The following values are all machine-learning estimates of the named functional's results, rather than calculations or measurements. Some random noise has been added.

Based on ML-predicted DFT-HSE06, the complex binding energy for neutral pair from neutral constituents (energy released on pairing) for an interstitial titanium atom complexed with an interstitial scandium atom in hafnium zirconate (HfZrO4) (Pc, an ordered alloy) is estimated at about -0.5 eV.
Within ML-predicted DFT-HSE06, the complex binding energy (positive = bound) for neutral pair from neutral constituents for a W dopant on a Sc site neighboring a Sb dopant on an O site (W_Sc–Sb_O) in cubic scandium sesquioxide (Ia-3) comes to 0.8 eV.
For reference, the ML-predicted DFT-HSE06 Eb for neutral pair from neutral constituents (isolated defects minus complex) for Mn on W's site next to Sb on S's site in 2H-WS2 (P63/mmc) is about 0.7 eV.
Note on the S–Te complex (S_i–Te_O) in InGaZnO4 (IGZO) (P2/m, No. 10, ordered alloy structure): binding energy (positive if they attract) (between neutral defects) with ML-predicted DFT-HSE06 is about 0.0 eV.
For Se on Te's site next to interstitial Cu in zinc-blende CdTe (F-43m), the ML-predicted DFT-HSE06 E_b (neutral defects, isolated defects minus complex) is 0.1 eV.
For the E_b (neutral pair from neutral constituents, positive if bound) for the Bi(Hf)–Te(O) center in zircon-type hafnium(IV) silicate, the ML-predicted DFT-HSE06 value is 0.8 eV.
Based on ML-predicted DFT-HSE06, the pair binding energy for neutral defects (isolated defects minus complex) for the As–C complex (As_{Hf}–C_{i}) in ordered Hf0.5Zr0.5O2 (Pc, no. 7, ordered alloy phase) is estimated at 4.4 eV.
As for a nearest-neighbor As_S–Niᵢ pair in zinc-blende ZnS, the E_b (positive if bound) for neutral pair from neutral constituents with ML-predicted DFT-HSE06 comes out at 3.0 eV.
Q: What is the ML-predicted DFT-HSE06 complex binding energy (energy cost of separating the pair) for neutral pair from neutral constituents for Ag on Zn's site next to Br on O's site in wurtzite ZnO (P63mc)? A: 2.5 eV.
What does ML-predicted DFT-HSE06 give for the binding energy (positive if they attract) (between neutral defects) of the complex formed by Ru substituting for Al and a N vacancy in wurtzite aluminium nitride? 2.1 eV.
For a system consisting of the H-Sb pair (H_i–Sb_As) in zinc-blende boron arsenide, the ML-predicted DFT-HSE06 binding energy (positive if they attract) (between neutral defects) is 0.4 eV.
